Machine-learning estimates, not calculations

We ran ML-r2SCAN+rVV10 on monoclinic MoO₂ (10-1) with a Zr (0001) overlayer and found that its work of interfacial separation is 3.8 J/m2. We ran ML-r2SCAN+rVV10 on Ca (111) on a CuAl2-type Ta₂Si (101) substrate (remark: this method has passed no lab check, and failed one on pairs that react) and found that its work of separation (WoS) is 2 J/m2. We ran ML-r2SCAN+rVV10 on WC (11-20) with a Ti₂O (0001) overlayer and found that its work of interfacial separation is 6.4 J/m2. We ran ML-r2SCAN+rVV10 on TaN (10-10) (P-6m2) with a LaPd₃ (111) overlayer and found that its work of interfacial separation is 1.9 J/m2. When ZrTe₃ (001) with a LaRh (001) overlayer is calculated with ML-r2SCAN+rVV10, the work of interfacial separation is 1.6 J/m2. We ran ML-r2SCAN+rVV10 on P-6m2 MoC(10-10) on F-43m CuI(110) (remark: this method failed a lab check: work of separation) and found that its work of interfacial separation is 1.1 J/m2. We ran ML-r2SCAN+rVV10 on Cmcm HfSi2(021) on P4/mbm V3B2(100) and found that its work of interfacial separation is 4.2 J/m2. We ran ML-r2SCAN+rVV10 on Pbcn V2C(010) on F-43m AlAs(110) (remark: this method failed a lab check: work of separation) and found that its work of interfacial separation is 2.5 J/m2.